Estimates, from a fitted model

For each compound: ML-estimated bandgap [eV]; ML-estimated bulk modulus [gigapascals]; ML-estimated static dielectric constant; ML-estimated Debye temperature θ_D [kelvin]; ML-estimated room-temperature thermal conductivity [W/(m K)]
Sr3HF5 = 9.0 64 7.3 363 3.36
Ba2Mn2Ir2PtO13 = 0.38 100 15.3 305 3.34
SnS0.09Se1.91 = 1.2 32 17.6 181 3.85
LaSI = 3.5 37 12.6 189 1.03
ZnH2O1.4S0.6 = 4.3 35 6.4 312 3.22
Ba2Sc2Bi4O11 = 2.8 73 44.9 292 1.29
ZnBiClO2 = 3.2 51 17.3 230 1.50
YbP2ErO8 = 4.4 140 9.1 489 5.0
KTbSe2 = 3.0 39 11.0 236 2.67
RbInO2 = 3.6 100 11.1 358 4.19
Ba2AlSe4 = 2.6 35 12.3 192 0.84
C0.3N0.7 = 3.9 12 3.76 285 8.8
KSc(SeS3)2 (space group P6_3mc, no. 186) = 2.0 20 10.0 213 1.10
NaPS2 = 2.6 21 10.6 251 1.94
Rb1.2K1.8Bi2Br9 (space group P-3m1, no. 164) = 2.6 12 12.2 123 0.291
Cs3SnS3 = 2.8 16 8.3 142 0.55
Mg2SiO3.88F0.12 (space group Pnma, no. 62) = 8.4 130 7.0 764 6.1
Li2SeOsO6 = 2.5 51 8.7 327 2.01
Cu0.02Rb0.98Br = 6.4 14 4.78 136 1.98
Sr3N0.92O0.042S0.018Sb (space group Pm-3m, no. 221) = 1.1 51 25.5 292 1.71
Tl3Hf2Ag3O7 (space group Pbcn, no. 60) = 2.4 66 24.5 200 1.11
Sr0.06Ba0.94O (space group Fm-3m) = 4.2 75 49.0 286 1.49
Cs3GdCl6 = 5.8 16 6.4 148 0.78
Rb2Ir(IO3)6 = 2.3 28 9.8 208 1.08